1. La2YScS6 (space group P21/c), S vacancy: ML-DD-RSH-CAM (remark: further charges may be stable) acceptor ionization energy (0/−) 3.21 eV